Machine-learning estimates for real and hypothetical materials (not calculations):

When a nitrogen self-interstitial in rhombohedral ScGa<sub>2</sub>N<sub>3</sub> (R3m) is calculated with ML-r2SCAN with HSE06 band edges (remark: further charges may be stable), the (+/0) defect level above the top of the valence band is 1.40 eV.

We ran ML-r2SCAN+rVV10 with HSE06 band edges on P63mc InN(10-10) on Fd-3m C(110), fit 3 and found that its band offset VBM(InN) − VBM(C) is 0.10 eV.